CaSi6N4 (P1), neutral N vacancy, N-rich | ML-r2SCAN | ΔE$_f$: 4.0 eV
Sc2WC3 (C2/m), neutral W vacancy, W-rich | ML-r2SCAN | ΔE$_f$: 5.6 eV
Ca$_2$SbAlO$_5$ (Ima2), V$_\text{O}^{0}$, O-rich limit | ML-r²SCAN+U | ΔE$_f$: 4.6 eV
strontium scandium oxide (Sr$_3$Sc$_2$O$_6$) (I4/mmm), V$_\text{Sr}^{0}$, Sr-rich limit | ML-r2SCAN | ΔE$_f$: 7.8 eV